Within ML-r²SCAN, tetragonal CaSc2Rh3 (#123) is found to have a ΔHf of -0.8 eV per atom.

Within ML-r²SCAN, Bi3Ir on amorphous ZrO2 (remark: a learned potential made the glass; this method failed a lab check) is found to have a WF_eff of 4.3 eV.

Within ML-r²SCAN, the (331) surface of PtBe4Zn (F-43m) is found to have a S adsorption energy (r2SCAN) of -2.4 eV.

tetragonal TaV2Al4 (#139) was studied in ML-r²SCAN, where its estimated energy band gap equals 0.0 eV.

Within ML-r²SCAN, a La3Pt gate on a-SiO2 (remark: a learned potential made the glass) is found to have an unrelaxed Wad of 2.8 J/m2.

Within ML-r²SCAN, the (102) surface of tetragonal Zr5PtZn4 (#123) is found to have a specific surface energy of 1.8 J/m2.

Within ML-r2SCAN+rVV10, triclinic Nb14Cl17N5 (#2) is found to have a ΔHf of -1.4 eV per atom.

Within ML-r2SCAN+rVV10, BaF2(111) on an InGaSb2(100) [zincblende (110)] substrate (remark: this method failed a lab check) is found to have a work of interfacial separation of 0.4 J/m2.

Within ML-HSE, tetragonal K2SeBr4 (#139) is found to have an estimated energy band gap of 2.8 eV.

Within ML-r2SCAN with HSE06 band edges, interstitial H (H_{i}) in orthorhombic ScAlO3 (#62) (at the defect's most favorable μ limit) (remark: further charges may be stable) is found to have a defect formation energy E^f for a mid-gap Fermi level of 2.0 eV.

Ga23.6B8.8Al4.4Y3.2O60 glass was studied in ML-r2SCAN+rVV10 (remark: a learned potential made the glass), where its modulus of elasticity equals 102 GPa.

Within ML-HSE06+SOC, the Ga0.6875In0.3125P/In0.375Al0.625As0.25P0.75 heterojunction (substrate: GaAs(001)) (remark: this method failed a lab check) is found to have a conduction band lineup (In0.375Al0.625As0.25P0.75 measured from In0.3125Ga0.6875P) of -0.1 eV.